Estimates, from a fitted model

Columns: ML-estimated thermal conductivity [W/mK]; ML-estimated melting point [K]
KDySe2 is 2.72 1700
Sr(HO)2 is 8.1 1000
GaSb0.15As0.85 is 11.7 1300
BaTm3As3H2O14 is 1.75 1500
Sr4BiSbSe is 0.85 1700
YbZn2Bi2 is 1.92 1000
In(CrO4)(OH) is 2.97 940
P2S2O9 is 5.2 550
GdAgF4 is 1.40 1100
P4_2/mnm SmN4As2 is 6.4 1300
KCaF3 is 4.44 1400
CuAs is 21.6 850
Cd0.83Sr0.17F2 is 1.57 1300
Cr15Te22 is 2.14 1200
In2Ag2Te3S is 0.70 1000
Tl3NbS4 is 0.447 930